Surrogate-model predictions for materials that may not exist:

[ML-HSE06] Rb2GaBO4 (I-4): high-frequency dielectric constant = 2.9
[ML-r2SCAN] Al2TeO6 (Pbcn): ε_∞ (r2SCAN) = 3.6